# Estimates from a network trained on simulations for real and hypothetical materials

We ran ML-r2SCAN with HSE06's shift on amorphous La₂O₃/HfO₂/SiO₂-doped ZrO₂ (10.5 mol% La₂O₃, 8.8 mol% HfO₂ and 2.2 mol% SiO₂) (remark: a learned potential made the glass; this method failed a lab check) and found that its estimated Eg (Tauc) is 5.20 eV.

When amorphous Bi53Y38Zr9 oxide is calculated with ML-r2SCAN with HSE06's shift (remark: a learned potential made the glass; this method failed a lab check), the estimated Eg (Tauc) is 3.35 eV.

We ran ML-r2SCAN with HSE06's shift on amorphous As₁₃Se₇₅Ti₁₂ (remark: a learned potential made the glass; this method failed a lab check) and found that its estimated Eg (Tauc) is 1.45 eV.

When amorphous Ta48Si40Hf12 oxide is calculated with ML-r2SCAN with HSE06's shift (remark: a learned potential made the glass; this method failed a lab check), the estimated Eg (Tauc) is 5.04 eV.

We ran ML-r2SCAN with HSE06's shift on amorphous Ti62La38 oxide (remark: a learned potential made the glass; this method failed a lab check) and found that its estimated Eg (Tauc) is 4.37 eV.

We ran ML-r2SCAN with HSE06's shift on amorphous P62Si38 oxide (remark: a learned potential made the glass; this method failed a lab check) and found that its estimated Eg (Tauc) is 7.57 eV.

When amorphous Co66B24Zn10 oxide is calculated with ML-r2SCAN with HSE06's shift (remark: a learned potential made the glass; this method failed a lab check), the estimated Eg (Tauc) is 3.86 eV.

We ran ML-r2SCAN with HSE06's shift on amorphous SiO₂-MgO-Al₂O₃ (30.6 mol% MgO and 2 mol% Al₂O₃, balance SiO₂) (remark: a learned potential made the glass; this method failed a lab check) and found that its estimated Eg (Tauc) is 6.26 eV.

We ran ML-r2SCAN with HSE06's shift on amorphous Sb43As8Se49 (remark: a learned potential made the glass; this method failed a lab check) and found that its estimated Eg (Tauc) is 0.99 eV.

We ran ML-r2SCAN with HSE06's shift on amorphous Se₆₃Si₁₆Te₂₁ (remark: a learned potential made the glass; this method failed a lab check) and found that its estimated Eg (Tauc) is 1.18 eV.

When amorphous As₂₇Ga₅₇Ge₁₆ is calculated with ML-r2SCAN with HSE06's shift (remark: a learned potential made the glass; this method failed a lab check), the estimated Eg (Tauc) is 0.82 eV.

When amorphous Al60B30Co10 oxynitride with 5% N is calculated with ML-r2SCAN with HSE06's shift (remark: a learned potential made the glass; this method failed a lab check), the estimated Eg (Tauc) is 4.84 eV.

When amorphous SiO₂-Y₂O₃-B₂O₃-ZrO₂ (14.7 mol% Y₂O₃, 13.5 mol% B₂O₃ and 5.1 mol% ZrO₂, balance SiO₂) is calculated with ML-r2SCAN with HSE06's shift (remark: a learned potential made the glass; this method failed a lab check), the estimated Eg (Tauc) is 6.23 eV.

When amorphous Ga₆Ge₁₁S₈₃ is calculated with ML-r2SCAN with HSE06's shift (remark: a learned potential made the glass; this method failed a lab check), the estimated Eg (Tauc) is 2.25 eV.

When amorphous SiO₂-MgO-Y₂O₃ (22.8 mol% MgO and 3.6 mol% Y₂O₃, balance SiO₂) is calculated with ML-r2SCAN with HSE06's shift (remark: a learned potential made the glass; this method failed a lab check), the estimated Eg (Tauc) is 6.54 eV.

We ran ML-r2SCAN with HSE06's shift on amorphous Ge7Se61Hf32 (remark: a learned potential made the glass; this method failed a lab check) and found that its estimated Eg (Tauc) is 2.17 eV.

We ran ML-r2SCAN with HSE06's shift on amorphous Ge₄₀Se₁₄Te₄₆ (remark: a learned potential made the glass; this method failed a lab check) and found that its estimated Eg (Tauc) is 0.51 eV.

When amorphous Al42La29Si29 oxide is calculated with ML-r2SCAN with HSE06's shift (remark: a learned potential made the glass; this method failed a lab check), the estimated Eg (Tauc) is 6.34 eV.

When amorphous Cr80Ba14P6 oxide is calculated with ML-r2SCAN with HSE06's shift (remark: a learned potential made the glass; this method failed a lab check), the estimated Eg (Tauc) is 3.83 eV.

We ran ML-r2SCAN with HSE06's shift on amorphous La₂O₃-Ta₂O₅-TiO₂ (31.3 mol% Ta₂O₅ and 26.1 mol% TiO₂, balance La₂O₃) (remark: a learned potential made the glass; this method failed a lab check) and found that its estimated Eg (Tauc) is 4.76 eV.

When amorphous Ge₂₁In₁₃S₅Se₆₁ is calculated with ML-r2SCAN with HSE06's shift (remark: a learned potential made the glass; this method failed a lab check), the estimated Eg (Tauc) is 1.62 eV.

When amorphous Hf₀.₇₁Al₀.₂₁Ca₀.₀₈OxNy (N/(N+O) = 0.14) is calculated with ML-r2SCAN with HSE06's shift (remark: a learned potential made the glass; this method failed a lab check), the estimated Eg (Tauc) is 4.31 eV.

We ran ML-r2SCAN with HSE06's shift on amorphous Ta69Ir31 oxide (remark: a learned potential made the glass; this method failed a lab check) and found that its estimated Eg (Tauc) is 4.13 eV.

When amorphous Ge₃₂Sb₅Te₆₃ is calculated with ML-r2SCAN with HSE06's shift (remark: a learned potential made the glass; this method failed a lab check), the estimated Eg (Tauc) is 0.46 eV.

We ran ML-r2SCAN with HSE06's shift on amorphous La₀.₉₃Y₀.₀₇OxNy (N/(N+O) = 0.37) (remark: a learned potential made the glass; this method failed a lab check) and found that its estimated Eg (Tauc) is 2.76 eV.

When amorphous Hf₀.₇₁Al₀.₂₉OxNy (N/(N+O) = 0.56) is calculated with ML-r2SCAN with HSE06's shift (remark: a learned potential made the glass; this method failed a lab check), the estimated Eg (Tauc) is 3.33 eV.

We ran ML-r2SCAN with HSE06's shift on amorphous TiO₂-Lu₂O₃-Nb₂O₅ (21.3 mol% Lu₂O₃ and 12 mol% Nb₂O₅, balance TiO₂) (remark: a learned potential made the glass; this method failed a lab check) and found that its estimated Eg (Tauc) is 4.23 eV.

When amorphous As₄₆Ga₁₂Lu₂₃Se₁₉ is calculated with ML-r2SCAN with HSE06's shift (remark: a learned potential made the glass; this method failed a lab check), the estimated Eg (Tauc) is 1.63 eV.

We ran ML-r2SCAN with HSE06's shift on amorphous Sb21Se43S36 (remark: a learned potential made the glass; this method failed a lab check) and found that its estimated Eg (Tauc) is 1.40 eV.

We ran ML-r2SCAN with HSE06's shift on amorphous Ta₂O₅-Sc₂O₃-HfO₂-SiO₂ (31 mol% HfO₂, 19.4 mol% Sc₂O₃ and 14 mol% SiO₂, balance Ta₂O₅) (remark: a learned potential made the glass; this method failed a lab check) and found that its estimated Eg (Tauc) is 4.94 eV.

We ran ML-r2SCAN with HSE06's shift on amorphous Al₂O₃-Y₂O₃-SrO (26.1 mol% SrO and 24.3 mol% Y₂O₃, balance Al₂O₃) (remark: a learned potential made the glass; this method failed a lab check) and found that its estimated Eg (Tauc) is 5.53 eV.

When amorphous As₁₀Ge₃₉Sr₅₁ is calculated with ML-r2SCAN with HSE06's shift (remark: a learned potential made the glass; this method failed a lab check), the estimated Eg (Tauc) is 1.66 eV.